Estimated by a model fitted to DFT

| Compound | Method | Remark | Work of separation [J/m2] |
|---|---|---|---|
| BaAg$_{5}$ (10-10) [P6/mmm]/K$_{2}$PtS$_{2}$ (001) [Immm] interface | estimated r2SCAN+rVV10 | this method failed a lab check: work of separation | 0.4 |
| CuAl$_{2}$ (110) [I4/mcm]/ZnGeO$_{3}$ (0001) [R-3] interface | estimated r2SCAN+rVV10 | this method failed a lab check: work of separation | 1.5 |
| Fe$_{3}$Al$_{2}$Si$_{4}$ (010) [Cmcm]/NbAs (001) [I4$_{1}$md] interface | estimated r2SCAN+rVV10 | - | 4.5 |
| P-6m2 ZrTe(11-20) on I41/amd TiO2(101) | estimated r2SCAN+rVV10 | this method failed a lab check: work of separation | 1.2 |